| compound | space group | system | functional | vacuum work function [eV] |
|---|---|---|---|---|
| trigonal AlMg2Sm3(01-14) | P-3m1, no. 164 | - | ML-r²SCAN | 3.43 |
| orthorhombic Sn2InGd(021) | Cmcm, no. 63 | - | ML-r²SCAN | 3.98 |
| tetragonal Mo5Si3(213) | I4/mcm, no. 140 | - | ML-r²SCAN | 4.44 |
| La2Pd9Ag | P4/mmm | (113) surface | ML-r²SCAN | 3.91 |